Machine-learning estimates, not calculations

[surrogate r2SCAN+rVV10] BeTe(100) grown on Cu2ZnSnSe4(001): work of separation = 1.77 J/m²
[surrogate r2SCAN+rVV10] HoTl(111) grown on NdHg(111): work of separation = 2.33 J/m²
[surrogate r2SCAN+rVV10] CuAl2(110) grown on ZrIr3(111): work of separation = 4.62 J/m²
[surrogate r2SCAN+rVV10] RuP2(101) grown on BiInO3(110): work of separation = 1.31 J/m²
[surrogate r2SCAN+rVV10] t-ZrO2(101) grown on AgI(110): work of separation = 0.4 J/m²
[surrogate r2SCAN+rVV10] P-3m1 Ni2In3(10-10) on Fm-3m Cu(111): work of separation = 2.65 J/m²
[surrogate r2SCAN+rVV10] rock-salt NbN(100) grown on NaRhO2(0001) (remark: this method failed a lab check: work of separation): work of separation = 0.47 J/m²
[surrogate r2SCAN+rVV10] MgAl2Se4(0001) grown on hexagonal BN(0001): work of separation = 0.29 J/m²